These calculated values have been blurred a little, so none is exact

zircon-type HfSiO4, B on Si's site next to F on O's site | approximate HSE06 | E(+1/0) − E_VBM 0.29 eV
monoclinic HfO2, substitutional C on the O sublattice beside a Ba_Hf substitution | approximate HSE06 (remark: Ba_Hf–C_O(-2) has rearranged away from the named sites; the host may rearrange around Ba_Hf–C_O(-2)) | E(+2/-2) − E_VBM 3.73 eV
α-Al2O3, empty O lattice site and substitutional Y on the Al site side by side | approximate HSE06 | (+1/0) level measured from the valence band maximum 3.96 eV
wurtzite GaN in P63mc, nearest-neighbour configuration of Mn on the Ga sublattice and the Be_i defect | approximate HSE06 | transition level above valence band (+3/+2) -0.11 eV
4H-SiC, oxygen atom at an interstitial site beside phosphorus replacing a silicon atom | approximate HSE06 | transition level above valence band (+1/-1) 2.39 eV
monoclinic ZrO2 in P21/c, single Hf atom replacing Zr with Ga occupying one Zr site as its nearest neighbour | approximate HSE06 | thermodynamic charge transition level (0/-1) from the valence band 0.57 eV
diamond cubic Si in Fd-3m, Ag atom occupying a Si site | approximate HSE06 | ε(+1/0) above the valence band maximum 0.69 eV
HfZrO4 in Pc, Y occupying one Zr site as a nearest neighbour of one Mg atom in place of a host Hf atom, an ordered alloy | approximate HSE06 | -1/-3 level relative to the VBM 1.4 eV
cubic Y2O3 in Ia-3, zinc atom occupying an yttrium site | approximate HSE06 (remark: the host may rearrange around Zn_Y(+1)) | ε(+1/0) above the valence band maximum 1.08 eV
quartz (SiO2) in P3221, complex of Sn at a Si site and an O atom at an interstitial site | approximate HSE06 (remark: the host may rearrange around Sn_Si–O_i(-1)) | ε(0/-1) referenced to the valence band edge 3.56 eV